Estimates for ideal, clean interfaces

{"formula": "R-3m HgIn(10-14) on Fm-3m Fe3Al(100)", "xc": "ML-predicted r2SCAN+rVV10", "work of separation per unit area [J/m²]": 2.24}
{"formula": "film of Pm-3m MgAu(110) on Immm Nb₃B₄(001)", "xc": "ML-predicted r2SCAN+rVV10", "work of separation per unit area [J/m²]": 2.87}
{"formula": "film of Pm-3m YPt₃(110) on P-3m1 ZrTe₂(0001)", "xc": "ML-predicted r2SCAN+rVV10", "work of separation per unit area [J/m²]": 1.65}
{"formula": "film of P6₃/mmc AuSn(10-11) on P6₃/mmc V₂AlC(10-10)", "xc": "ML-predicted r2SCAN+rVV10", "work of separation per unit area [J/m²]": 1.75}
{"formula": "film of P4/mbm Hf₃Ge₂(100) on Pnma GeS(001)", "xc": "ML-predicted r2SCAN+rVV10", "remark": "this method failed a lab check: work of separation", "work of separation per unit area [J/m²]": 2.97}
{"formula": "film of R32 Ni₃Se₂(01-12) on F-43m CdSe(100)", "xc": "ML-predicted r2SCAN+rVV10", "remark": "this method failed a lab check: work of separation", "work of separation per unit area [J/m²]": 1.18}
{"formula": "film of P-6m2 LiPd(10-11) on P6₃/mmc WSe₂(0001)", "xc": "ML-predicted r2SCAN+rVV10", "remark": "this method failed a lab check: work of separation", "work of separation per unit area [J/m²]": 0.96}
{"formula": "film of P6₃/mmc AuSn(0001) on Pm-3m ScAl₃(111)", "xc": "ML-predicted r2SCAN+rVV10", "work of separation per unit area [J/m²]": 2.44}
{"formula": "film of I4/m Ga₂Te₅(100) on I4/mcm TlInSe₂(100)", "xc": "ML-predicted r2SCAN+rVV10", "work of separation per unit area [J/m²]": 0.52}
{"formula": "Zn(0001)/fluorite-type PbF₂(111) interface", "xc": "ML-predicted r2SCAN+rVV10", "remark": "this method failed a lab check: a work of adhesion's change between two substrates", "interface separation energy [J/m²]": 0.42}
{"formula": "film of I4/mcm Fe₂B(001) on C2/c BiVO₄(010)", "xc": "ML-predicted r2SCAN+rVV10", "remark": "this method failed a lab check: work of separation", "work of separation per unit area [J/m²]": 1.91}
{"formula": "film of P6₃/mmc V₂AlC(0001) on Fd-3m YNi₂(110)", "xc": "ML-predicted r2SCAN+rVV10", "work of separation per unit area [J/m²]": 4.46}
{"formula": "film of I-4 Ni₃P(110) on I4/mmm MoSi₂(101)", "xc": "ML-predicted r2SCAN+rVV10", "work of separation per unit area [J/m²]": 3.25}
{"formula": "film of I4/mcm Ni₂B(101) on Pm-3m LaCd(100)", "xc": "ML-predicted r2SCAN+rVV10", "work of separation per unit area [J/m²]": 3.67}
{"formula": "P-31c Ti6O(0001) on P-3c1 Mg4Nb2O9(0001)", "xc": "ML-predicted r2SCAN+rVV10", "remark": "this method failed a lab check: work of separation", "work of separation per unit area [J/m²]": 2.92}
{"formula": "film of Fm-3m YP(100) on P6₃/mmc WSe₂(0001)", "xc": "ML-predicted r2SCAN+rVV10", "remark": "this method failed a lab check: work of separation", "work of separation per unit area [J/m²]": 0.46}
{"formula": "P63/mmc Dy(10-10) on P63/mmc Ti3Al(10-10)", "xc": "ML-predicted r2SCAN+rVV10", "work of separation per unit area [J/m²]": 2.86}
{"formula": "film of Fd-3m YNi₂(100) on P6₃/mmc Hf(0001)", "xc": "ML-predicted r2SCAN+rVV10", "work of separation per unit area [J/m²]": 3.69}
{"formula": "Ti(0001)/orthorhombic perovskite-type YAlO₃(010) interface", "xc": "ML-predicted r2SCAN+rVV10", "remark": "this method failed a lab check: a work of adhesion's change between two substrates", "interface separation energy [J/m²]": 3.45}
{"formula": "I41/amd TbAsO4(110) on P63mc GaN(10-10)", "xc": "ML-predicted r2SCAN+rVV10", "work of separation per unit area [J/m²]": 1.12}
{"formula": "film of Pnma Ni₂Ge(001) on P4/nmm SnO(001)", "xc": "ML-predicted r2SCAN+rVV10", "remark": "this method failed a lab check: work of separation", "work of separation per unit area [J/m²]": 1.74}
{"formula": "film of P6₃/mmc WS₂(0001) on Pbam Bi₂Al₄O₉(100)", "xc": "ML-predicted r2SCAN+rVV10", "work of separation per unit area [J/m²]": 0.16}
{"formula": "CuPd(110) on CaTiO3(001) (orthorhombic perovskite structure)", "xc": "ML-predicted r2SCAN+rVV10", "remark": "this method failed a lab check: a work of adhesion's change between two substrates", "interface separation energy [J/m²]": 1.17}
{"formula": "film of Fdd2 Sr₃P₄(110) on P2₁3 ZrOS(100)", "xc": "ML-predicted r2SCAN+rVV10", "work of separation per unit area [J/m²]": 1.97}